Estimates from a network trained on simulations for materials that may not exist

[ML-r2SCAN+rVV10] TiN (100) grown on NdPt₂ (110): contact potential difference Φ(TiN) − Φ(NdPt₂) = -1.0 eV
[ML-r²SCAN] SrGeInAl₂ (C2/m, monoclinic): bulk resistivity times mean free path along the axis where the product is largest = 59 ×10⁻¹⁶ Ω m²
[ML-r2SCAN+rVV10] Sc₁₂Ga₆P₁₇ (C222₁, orthorhombic): 400–700 nm absorption cross section per volume of a sphere in water in the small-particle limit = 9 μm²/μm³
[ML-r²SCAN] NaZr₂CrB₁₂ (P6/mmm, hexagonal) (remark: probably metallic, and in good metals electrons carry most of the heat): glass limit of κ_lat = 2.6 W/m-K